non-crystalline 88.7Nb2O5-11.3ZrO2 (mol%) / ML-r2SCAN+rVV10 (remark: a learned potential made the glass) / density: 4.2 g/cc
a-Fe68Ni13C9Ti10 / ML-DFT (r2SCAN) (remark: a learned potential made the glass) / density: 7.3 g/cc
non-crystalline La0.48B0.42Hf0.1O0.791N0.506 / ML-r2SCAN+rVV10 (remark: a learned potential made the glass) / density: 5.6 g/cc
non-crystalline 32.6SrO-16.3Al2O3-25.6TeO2-25.6HfO2 (mol%) / ML-r2SCAN+rVV10 (remark: a learned potential made the glass) / density: 5.5 g/cc